Rb₄Al₂Te₅ (space group Pna2₁, #33)
functional: ML-r2SCAN+rVV10
average electron effective mass: 0.79 m0

CoSc₄Si₅O₁₇ (space group P2₁/m, #11)
functional: ML-r2SCAN0
remark: without LO-TO splitting
maximum zone-center phonon frequency (no LO-TO splitting): 1153 cm^-1

RbK5Be8O11 (space group P-1)
functional: ML-r2SCAN
shear modulus: 27.6 GPa

Ti₆SiSnO₁₆ (space group I4/m, #87), O vacancy diffusion, ion charge: -2, path: the easiest
functional: ML-r2SCAN on a learned potential's paths
activation energy for migration: 0.90 eV

LaIrGe₂ (space group Cmcm, #63)
functional: ML-r2SCAN
predicted energy band gap: 0.00 eV

TaW₂Cr (space group F4̄3m, #216)
functional: ML-r2SCAN
ρ(300 K): 7.1 uOhm cm

HfZrAsP (space group P6₃mc, #186), (101̄1) slab
functional: ML-r2SCAN
surface energy γ: 1.61 J/m^2

junction between β-(AlₓGa₁₋ₓ)₂O₃ (x = 0.375) and β-AlInₓGa₁₋ₓO₃ (x = 0.5), strained to β-Ga₂O₃ (2̄01)
functional: an ML model of a dielectric-dependent hybrid + SOC
remark: this method failed a lab check
valence-band edge of β-Al₀.₇₅Ga₁.₂₅O₃ above that of β-AlIn₀.₅Ga₀.₅O₃: -0.35 eV

cubic CaF₂(111)/tetragonal Ag₂BaGeS₄(100) interface
functional: ML-r2SCAN+rVV10 with HSE06 band edges
valence-band edge of CaF₂ above that of Ag₂BaGeS₄: -4.79 eV

NiAu₆Zn₅ (space group Immm, #71), (011) slab
functional: ML-r2SCAN
work function φ: 4.63 eV

Td-WTe₂/single-layer GaS contact
functional: ML-r2SCAN+rVV10
unrelaxed work of adhesion: 0.24 J/m^2

amorphous HfO₂ with a Mo₃Ca metal gate
functional: ML-r2SCAN
remark: a learned potential made the glass
unrelaxed W_sep: 2.66 J/m^2

TiTaPd2 (space group Amm2)
functional: ML-PBEsol + SOC
ρ(300 K): 49 uOhm cm

Y₂Mg₃Cu₉ (space group C222, #21), (031) slab
functional: ML-RPBE
energy of oxygen adsorption with the revised Perdew–Burke–Ernzerhof (RPBE) functional: -1.73 eV

Ba0.5Pb0.5HfO3/YInO3 on BiLuO3(001)
functional: an ML model of a dielectric-dependent hybrid + SOC
remark: this method failed a lab check
valence-band edge of Ba₀.₅Pb₀.₅HfO₃ above that of YInO₃: 0.27 eV

SrHfSnS₅ (space group P2₁/c, #14), pair of Hf_Sn and Sn_Hf antisite defects, charge: 0
functional: ML-r2SCAN
energy cost of swapping two nearby atoms: 0.28 eV

ZnCl₂ (space group Ibam, #72), (010) slab
functional: ML-r2SCAN+rVV10
ionisation energy: 8.17 eV

amorphous Si61Lu21Zr18 oxide
functional: ML-r2SCAN+rVV10
remark: a learned potential made the glass
mass density (ρ): 4.15 g/cm³

junction between InₓGa₁₋ₓAs (x = 0.375) and In₀.₆₂₅Al₀.₂₅Ga₀.₁₂₅As₀.₅P₀.₅, strained to InP (110)
functional: ML-HSE06 + SOC
remark: this method failed a lab check
conduction-band edge of In₀.₆₂₅Al₀.₂₅Ga₀.₁₂₅As₀.₅P₀.₅ above that of In₀.₃₇₅Ga₀.₆₂₅As: 0.40 eV

junction between In₀.₂₅Ga₀.₇₅As₀.₀₆₂₅P₀.₉₃₇₅ and Hg₀.₁₂₅Mg₀.₈₇₅S₀.₅₆₂₅Se₀.₄₃₇₅, strained to InP (001)
functional: ML-HSE06 + SOC
remark: this method failed a lab check
valence-band edge of In₀.₂₅Ga₀.₇₅As₀.₀₆₂₅P₀.₉₃₇₅ above that of Hg₀.₁₂₅Mg₀.₈₇₅S₀.₅₆₂₅Se₀.₄₃₇₅: 1.41 eV

CsKNaAs (space group P3̄m1, #164), (0001) slab
functional: ML-r2SCAN
surface energy γ: 0.14 J/m^2

CsSnSe₃ (space group P1̄, #2), Au at the Se position
functional: ML-HSE06
remark: further charges may be stable
E(0/+) - E_VBM: 1.14 eV

Ni₂Pd₃O₈ (space group R3̄m, #166)
functional: ML-r2SCAN+U and HSE06
optical dielectric constant: 6.72

Mg₅FeIr₆ (space group Immm, #71)
functional: ML-r2SCAN
enthalpy of formation: -0.32 eV/atom

YGe on AlSb(001)
functional: ML-r2SCAN
specific interfacial energy: 0.16 J/m^2

K3AcCl6 (space group P21/c)
functional: ML-r2SCAN+rVV10
average electron effective mass: 0.61 m0

Ba₃Ga₃TaSi₂O₁₄ (space group P321, #150), at 300 K
functional: ML-r2SCAN
κ_lat without phonon-isotope scattering: 2.96 W m-1 K-1

hexagonal SrAg₅(0001)/tetragonal AgAlTe₂(103) interface, fit 4
functional: ML-r2SCAN+rVV10 with HSE06 band edges
remark: this method failed a lab check
Φ_Bn: 1.07 eV

a-S₀.₅₉As₀.₃₃Si₀.₀₈
functional: ML-r2SCAN+D3
remark: a learned potential made the glass
formation energy: -0.20 eV/atom

BeCu/InGaP₂(110) stack
functional: ML-r2SCAN
specific interfacial energy: 1.15 J/m^2

CuMo₂O₄ (space group C2/m, #12)
functional: ML-r2SCAN+U
hole effective mass: 2.71 m0

GaCo2Ni7 (space group Amm2), (011) surface
functional: ML-r2SCAN
surface energy γ: 2.22 J/m^2